Machine-learning estimates, not calculations

formula, space group, system, functional, remark, result
monoclinic HfO2, P21/c, Zr on Hf's site next to interstitial Mn, ML-predicted HSE06, -, pair binding energy for Zr_Hf× + Mnᵢ••• ⇌ (Zr_Hf-Mnᵢ)••• (positive means attraction) 0.1 eV
4H-SiC, "P6₃mc, hexagonal", complex formed by an iron interstitial and a vanadium-on-silicon substitution, estimated HSE06, -, pair binding energy for E_F at midgap (positive means attraction) 0.99 eV
baddeleyite (ZrO₂), -, complex formed by a tungsten-on-zirconium substitution and a titanium-on-zirconium substitution, ML-estimated HSE06, -, pair binding energy for Ti_Zr• + W_Zr•• ⇌ (Ti_Zr-W_Zr)••• (positive means attraction) -0.04 eV
α-Al₂O₃, "R-3c, rhombohedral", complex formed by a gallium-on-oxygen substitution and a barium-on-aluminum substitution, ML-predicted HSE06, shallow levels aren't counted, trap level E_t − E_v (-/2-) 5.04 eV
monoclinic Ga₂O₃, -, complex formed by a nitrogen-on-oxygen substitution and a carbon-on-oxygen substitution, ML-estimated HSE06, -, pair binding energy for E_F at the CBM (positive means attraction) 0.42 eV
quartz (SiO₂), "P3₂21, trigonal", complex formed by a sulfur-on-oxygen substitution and a potassium-on-silicon substitution, ML-estimated HSE06, -, pair binding energy for K_Si′′′ + S_O× ⇌ (K_Si-S_O)′′′ (positive means attraction) 1.05 eV
zinc-blende GaAs, "F-43m, cubic", complex formed by a germanium-on-gallium substitution and an aluminum-on-gallium substitution, estimated HSE06, -, pair binding energy for Al_Ga× + Ge_Ga• ⇌ (Al_Ga-Ge_Ga)• (positive means attraction) -0.02 eV